Estimates for ideal, clean interfaces

* Mg (10-11) on a ScPO4 (100) substrate: ML-estimated r2SCAN+rVV10 (remark: this method failed a lab check: work of separation) interface separation energy 0.9 J m-2
* cubic TaN (100) on an Al (110) substrate: ML-estimated r2SCAN+rVV10 interface separation energy 1.6 J m-2
* Y4C5 (010) on a Nb (100) substrate: ML-estimated r2SCAN+rVV10 interface separation energy 3.8 J m-2
* P-6m2 MoP(0001) on P42/mnm CrO2(110): ML-estimated r2SCAN+rVV10 interface separation energy 3.4 J m-2
* Zr (0001) on top of rhombohedral trifluoride-type AlF3 (01−12): ML-estimated r2SCAN+rVV10 (remark: this method failed a lab check: a work of adhesion's change between two substrates) work of interfacial separation per unit area 1.2 J m-2
* R-3 MgPdF6(01-12) on P4/nmm SrTiN2(001): ML-estimated r2SCAN+rVV10 interface separation energy 2.1 J m-2
* B6O (0001) on a TiO2 (101) [P42/mnm] substrate: ML-estimated r2SCAN+rVV10 interface separation energy 3.2 J m-2
* ZrW2 (100) on a V3Si (100) substrate: ML-estimated r2SCAN+rVV10 interface separation energy 5.4 J m-2
* Nb3Si (110) on a Ru (0001) substrate: ML-estimated r2SCAN+rVV10 interface separation energy 5.5 J m-2
* hexagonal MoTe2 (0001) on a ZrGeO4 (112) substrate: ML-estimated r2SCAN+rVV10 interface separation energy 0.5 J m-2
* Fm-3m NiO(100) on P4/nmm PbClF(001): ML-estimated r2SCAN+rVV10 interface separation energy 0.5 J m-2
* MoC (10-10) on a rhombohedral CuAlO2 (01-12) substrate: ML-estimated r2SCAN+rVV10 (remark: this method failed a lab check: work of separation) interface separation energy 1.7 J m-2
* Ni (110) on a Sr2Nb2O7 (010) substrate: ML-estimated r2SCAN+rVV10 (remark: this method failed a lab check: work of separation) interface separation energy 1.1 J m-2
* Cmcm Nb2B3(010) on I4/mmm Rb2CaH4(001): ML-estimated r2SCAN+rVV10 (remark: this method failed a lab check: work of separation) interface separation energy 0.5 J m-2
* Ba2ZrO4 (110) on a cubic ZnS (110) substrate: ML-estimated r2SCAN+rVV10 interface separation energy 1 J m-2
* Au (001) on top of Ca-terminated orthorhombic perovskite-type CaTiO3 (010): ML-estimated r2SCAN+rVV10 (remark: this method failed a lab check: a work of adhesion's change between two substrates) work of interfacial separation per unit area 0.9 J m-2
* Na2O (110) on a NaInSe2 (10-14) substrate: ML-estimated r2SCAN+rVV10 interface separation energy 0.8 J m-2
* PtGe2 (101) on a Pt5Se4 (001) substrate: ML-estimated r2SCAN+rVV10 interface separation energy 1.3 J m-2
* rhombohedral LaAlO3 (10-14) on an orthorhombic BiVO4 (010) substrate: ML-estimated r2SCAN+rVV10 interface separation energy 1 J m-2
* BaZnO2 (0001) on a CsCl (110) substrate: ML-estimated r2SCAN+rVV10 interface separation energy 0.5 J m-2
* FeNi3 (110) on a rhombohedral BaTiO3 (11-20) substrate: ML-estimated r2SCAN+rVV10 (remark: this method failed a lab check: work of separation) interface separation energy 1.5 J m-2
* Pm-3m MgAg(110) on Fm-3m TiN(100): ML-estimated r2SCAN+rVV10 interface separation energy 1.2 J m-2
* TiAl(101) on ZnAl2O4(001) (spinel structure): ML-estimated r2SCAN+rVV10 (remark: this method failed a lab check: a work of adhesion's change between two substrates) work of interfacial separation per unit area 1.5 J m-2
* Al (111) on a CaCl2 (110) substrate: ML-estimated r2SCAN+rVV10 (remark: this method failed a lab check: work of separation) interface separation energy 0.2 J m-2
* Ta (110) on top of calcium hexaboride-type LaB6 (111): ML-estimated r2SCAN+rVV10 (remark: this method has passed no lab check, and failed one on pairs that react) work of interfacial separation per unit area 3.8 J m-2
* PtIn2 (110) on a PbTe (100) substrate: ML-estimated r2SCAN+rVV10 (remark: this method failed a lab check: work of separation) interface separation energy 0.8 J m-2
* FeCo (110) on a RbDyO2 (10-11) substrate: ML-estimated r2SCAN+rVV10 (remark: this method failed a lab check: work of separation) interface separation energy 0.6 J m-2
* VIr3 (100) on a Cu3Al (021) substrate: ML-estimated r2SCAN+rVV10 interface separation energy 4.4 J m-2
* VB (010) on a PrPt2 (110) substrate: ML-estimated r2SCAN+rVV10 interface separation energy 4 J m-2
* TbZn (111) on a PtCoO2 (01-12) substrate: ML-estimated r2SCAN+rVV10 interface separation energy 3.6 J m-2
* Ni3Si (110) on a PtCoO2 (11-20) substrate: ML-estimated r2SCAN+rVV10 interface separation energy 3.1 J m-2
* ThN (111) on a Nb3Te (111) substrate: ML-estimated r2SCAN+rVV10 interface separation energy 3.1 J m-2